Surrogate-model predictions

Formula; Symmetry; Case; Functional; Remark; Result
sapphire (Al2O3); -; Sc at a site normally held by Al paired with the Fe_i defect at nearest-neighbour distance; ML-HSE06; -; defect-pair binding energy for Sc_Al(0) + Fe_i(+2) → Sc_Al–Fe_i(+2) 0.3 eV
ferroelectric orthorhombic HfO2; -; nearest-neighbour configuration of a single Mn interstitial and interstitial Mn; ML-predicted HSE06; shallow levels aren't counted; ε(+6/+4) − E_V 1.74 eV
3C-SiC; F-43m; complex of beryllium replacing a silicon atom and a chromium atom at an interstitial site; ML-HSE06; -; complex binding energy with E_F at mid-gap 3.19 eV